A fitted model's guesses for known or invented materials (not simulated directly):

With ML-r²SCAN+U, we obtain for K2CoCu(ClO2)6 [Fmmm] a largest local spin moment inside an integration sphere of 2.5 μB.
Calculations on KLiHSiB3O8 [P21/c] with ML-r²SCAN shifted to the HSE06 gap yield an E_onset (direct absorption, α = 1/μm) of 7.9 eV.
Calculations on ScBO3 [P2/c] with ML-r²SCAN shifted to the HSE06 gap+SOC yield a long-wavelength refractive-index anisotropy of 0.07.
With ML-r²SCAN+rVV10, we obtain for Ca3As [P63/mcm] an ω_p,min of 1.6 eV.
With ML-r²SCAN, we obtain for Mg4CoCu2Zn [Pma2] (remark: probably metallic, and in good metals electrons carry most of the heat) a κ_L,min of 1.0 W m-1 K-1.
With ML-r²SCAN+rVV10, we obtain for Sr3TeSeS [P21/m] a mean sound velocity v_m of 2.6 km/s.
With ML-r²SCAN, we obtain for Rb2Pd(BrO3)4 [P21/c] an estimated min. direct gap of 2.2 eV.
With ML-r²SCAN, we obtain for Y2O2(GeN2) [P-3m1] a highest infrared intensity among the vibrational modes of 2331 km/mol.
Calculations on GaRb3Se2 [C2/m] with ML-r²SCAN+rVV10 yield a volume of 37 Å³/atom.
Calculations on Sr3HfTi2O9 [P-3m1] with ML-r²SCAN yield a polaronic binding energy of a hole of 287 meV.
Calculations on BaIn2Zn2 [Cmmm] with ML-r²SCAN yield a mean imaginary dielectric constant ε₂ due to interband transitions at wavelengths of 800 to 2500 nm of 27.
With ML-r²SCAN with HSE06's shift, we obtain for non-crystalline Si0.74Ge0.15Al0.11O1.945 (remark: a learned potential made the glass; this method failed a lab check) a n(633 nm) of 1.49.